eringaite (Ca3Sc2Si3O12) by ML-HSE06 => electronic permittivity 3.14
MgHf(BO3)2(01-12) surface (space group #148) by ML-r2SCAN+rVV10 => ionization energy 8.18 eV